compound	symmetry	theory	result
I4$_1$/a CaWO$_4$(101) with a P2$_1$/m TaSe$_3$(10$\bar{1}$) overlayer	-	ML-r2SCAN+rVV10	shortest interatomic distance across the interface 2.8 angstrom
ordered Ca$_{0.5}$Ba$_{0.5}$Ag$_2$	F$\bar{4}$3m, no. 216	ML-r2SCAN meta-GGA	wavelength of the dip in R(λ) 457 nm
V$_6$MoSi	Cmmm, no. 65	ML-r2SCAN meta-GGA	reflectivity at the dip 53 %
Ag$_3$VS$_4$	P$\bar{4}$3m, no. 215	ML-r2SCAN+U+rVV10 and HSE06	elastic tensor component C$_{13}$ 18 GPa